# Machine-learning estimates

tetragonal NbBO4(110) with a cubic LiCl(100) overlayer by ML-r²SCAN+rVV10 with HSE06 band edges => valence offset (film less substrate) 1.2 eV
amorphous SnO2-ZnO-Bi2O3 (molar ratio 72.4:25.5:2) by ML-r²SCAN+rVV10 (remark: a learned potential made the glass) => formation energy -1.7 eV/atom
WMo2Te6 in P-6m2 by ML-r²SCAN+rVV10 => hole mass 1.1 m_e
orthorhombic PtKCsP2 in Cmcm by ML-r²SCAN+rVV10 => hole mass 0.5 m_e
amorphous W71Ni29 oxide by ML-DFT (r2SCAN) (remark: a learned potential made the glass) => static dielectric constant 10
(001) triclinic C15H11BrN2O surface in P-1 by ML-DFT (r2SCAN) => surface energy 0.0 J/m²
cubic Zn4MoHf in F-43m by ML-DFT (r2SCAN) => plasma frequency 2.5 eV
tetragonal Rb4Cs2O in I41/acd by ML-DFT (r2SCAN) => energy of formation -0.5 eV per atom
Si0.7Ca0.3O1.7 on ML WSe2 by ML-r²SCAN with hybrid band edges (remark: a learned potential made the glass; this method failed a lab check) => electron barrier 2.2 eV
La(001) on top of rock salt-structured LiCl(001) by ML-r²SCAN+rVV10 with HSE06 band edges => electron barrier 2.3 eV
(001) orthorhombic PdMn2La8Sr surface in Pmmm by ML-DFT (r2SCAN) => work function 2.6 eV
orthorhombic HfGa2O5 in Pnnm by ML-DFT (r2SCAN) (remark: without LO-TO splitting) => top optical phonon 854 cm⁻¹
amorphous C61N19Si12O8 at 3.003 g/cm³ by ML-r²SCAN+rVV10 (remark: a learned potential made the glass) => Young's modulus 377 GPa
trigonal ZrSi2O6 in P-31m, temperature: 300 by ML-DFT (r2SCAN) => mean lattice thermal conductivity with one isotope of each element at 300 K by the Boltzmann equation in r2SCAN 26 W/(m K)
InGe2 in C2/m by ML-DFT (r2SCAN) => resistivity at 300 K 35 μΩ cm
cubic FeBiTe in P213 by ML-r²SCAN+rVV10 => shear modulus 36 GPa